Estimated by a model fitted to DFT

{"formula": "Ni₃P(110)/YGe(010) interface", "xc": "surrogate r2SCAN+rVV10", "work of separation [J/m²]": 2.58}
{"formula": "NaHoS₂(101̄4)/Rb₂CaH₄(001) interface", "xc": "surrogate r2SCAN+rVV10", "work of separation [J/m²]": 0.3}